Surrogate-model predictions

crystal, method, remark, result
NiSi(011)/Ca2SiO4(100), surrogate r²SCAN+rVV10, this method failed a lab check: work of separation, ideal work of separation (W_sep) 1.4 J m-2
RuSb2(110)/CaGe2O5(100), surrogate r²SCAN+rVV10, -, ideal work of separation (W_sep) 0.5 J m-2
InF3(01-12)/LaRhO3(001), surrogate r²SCAN+rVV10, -, ideal work of separation (W_sep) 1.8 J m-2
RbHoSe2(0001)/Ba2PbO4(112), surrogate r²SCAN+rVV10, -, ideal work of separation (W_sep) 0.6 J m-2
P6/mmm ZrB2(10-11) on I-42d SiO2(101), surrogate r²SCAN+rVV10, this method failed a lab check: work of separation, ideal work of separation (W_sep) 2.3 J m-2
CoAl(111)/WC(10-11), surrogate r²SCAN+rVV10, -, ideal work of separation (W_sep) 4.8 J m-2
Zn(0001) on Li2CO3(001) (zabuyelite structure), surrogate r²SCAN+rVV10, this method failed a lab check: a work of adhesion's change between two substrates, separation work 0.3 J m-2
InGaP2(100) [zincblende (110)]/Ba2MgWO6(100), surrogate r²SCAN+rVV10, -, ideal work of separation (W_sep) 0.8 J m-2
NiGe(011)/NbO(100), surrogate r²SCAN+rVV10, -, ideal work of separation (W_sep) 2.9 J m-2
V2B3(010)/NaBiO3(0001), surrogate r²SCAN+rVV10, this method failed a lab check: work of separation, ideal work of separation (W_sep) 5.5 J m-2
LuMg(100)/CaZnF4(101), surrogate r²SCAN+rVV10, this method failed a lab check: work of separation, ideal work of separation (W_sep) 2.9 J m-2
Co2MnSi(110)/LaCuOSe(100), surrogate r²SCAN+rVV10, this method failed a lab check: work of separation, ideal work of separation (W_sep) 1.5 J m-2
Fm-3m Ag(100) on Pm-3m LaPd3(111), surrogate r²SCAN+rVV10, -, ideal work of separation (W_sep) 2.2 J m-2
Sn(100)/TaN(11-20) [P-6m2], surrogate r²SCAN+rVV10, -, ideal work of separation (W_sep) 2.5 J m-2
TiAlN2(001) [rock salt (100)]/Co2FeSi(100), surrogate r²SCAN+rVV10, -, ideal work of separation (W_sep) 4.7 J m-2
Ga(010) on top of YF3(001) (β-YF3 type), surrogate r²SCAN+rVV10, this method failed a lab check: a work of adhesion's change between two substrates, separation work 0.4 J m-2
BaNiO3(10-10)/La4Ti3O12(0001), surrogate r²SCAN+rVV10, -, ideal work of separation (W_sep) 1 J m-2
Ir(100)/Ti3SiC2(0001), surrogate r²SCAN+rVV10, -, ideal work of separation (W_sep) 6.9 J m-2
Mn2Au(001)/Lu2Si2O7(110), surrogate r²SCAN+rVV10, this method failed a lab check: work of separation, ideal work of separation (W_sep) 1.3 J m-2
Li(110) on top of Si3N4(0001) (β-silicon nitride structure), surrogate r²SCAN+rVV10, this method failed its lab check, separation work 2.3 J m-2
Fddd RuAl2(111) on Pnma GeS(001), surrogate r²SCAN+rVV10, -, ideal work of separation (W_sep) 1.2 J m-2
BAs(110)/NdScO3(001), surrogate r²SCAN+rVV10, -, ideal work of separation (W_sep) 1.7 J m-2
MgB2(10-11)/CaSe(100), surrogate r²SCAN+rVV10, this method failed a lab check: work of separation, ideal work of separation (W_sep) 0.7 J m-2
PbTe(110)/Ag2SiO3(010), surrogate r²SCAN+rVV10, -, ideal work of separation (W_sep) 1 J m-2